Properties predicted by machine learning for known or invented materials (not simulated directly).

formula	space group	case	functional	result
La3Al5O12	Ia-3d	at 300 K	ML-DFT-r2SCAN	κ_L (isotopically pure) 8.1 W/mK
AuIn3Te5	C222, no. 21	-	ML-r2SCAN+rVV10	isotope-pure κ_ph at room temperature, averaged over directions (BTE, r2SCAN) 0.42 W/mK
Li4SrP2	R-3m	-	ML-DFT-r2SCAN	isotope-pure κ_ph at room temperature, averaged over directions (BTE, r2SCAN) 3.8 W/mK
LiP3O9	C2221, no. 20	at 300 K	ML-DFT-r2SCAN	κ_L (isotopically pure) 1.63 W/mK
K3LaMo2H6PtO14	C2/m	-	ML-DFT-r2SCAN	isotope-pure κ_ph at room temperature, averaged over directions (BTE, r2SCAN) 1.05 W/mK
CaZn4S5	P3m1, no. 156	-	ML-DFT-r2SCAN	isotope-pure κ_ph at room temperature, averaged over directions (BTE, r2SCAN) 7.6 W/mK
Sc2SiTe4	C2/m, no. 12	-	ML-r2SCAN+rVV10	isotope-pure κ_ph at room temperature, averaged over directions (BTE, r2SCAN) 1.27 W/mK
Ca2Cd3Se5	I-4m2, no. 119	temperature: 300	ML-DFT-r2SCAN	isotope-pure κ_ph at room temperature, averaged over directions (BTE, r2SCAN) 2.25 W/mK
YBi3O6	P21, no. 4	-	ML-DFT-r2SCAN	isotope-pure κ_ph at room temperature, averaged over directions (BTE, r2SCAN) 1.40 W/mK
Sr2Bi2O2Se3	C2/m	at 300 K	ML-DFT-r2SCAN	κ_L (isotopically pure) 1.49 W/mK
InZr2SiN5	Pbcn	at 300 K	ML-DFT-r2SCAN	κ_L (isotopically pure) 5.6 W/mK
Pm2EuZrO6	P1, no. 1	at 300 K	ML-DFT-r2SCAN	κ_L (isotopically pure) 4.4 W/mK
MgInMo2AuS7	P3m1, no. 156	temperature: 300	ML-r2SCAN+rVV10	isotope-pure κ_ph at room temperature, averaged over directions (BTE, r2SCAN) 9.7 W/mK
Be5RhTe6	P42/mmc, no. 131	temperature: 300	ML-DFT-r2SCAN	isotope-pure κ_ph at room temperature, averaged over directions (BTE, r2SCAN) 30.9 W/mK
In4Te3S	P21/m	temperature: 300	ML-r2SCAN+rVV10	isotope-pure κ_ph at room temperature, averaged over directions (BTE, r2SCAN) 2.08 W/mK
Na2PdSnSe4	I4/mcm	-	ML-r2SCAN+rVV10	isotope-pure κ_ph at room temperature, averaged over directions (BTE, r2SCAN) 1.17 W/mK